Properties of SmAgSe2 (#225)
ML-estimated thermal conductivity: 1.0 W/(m K)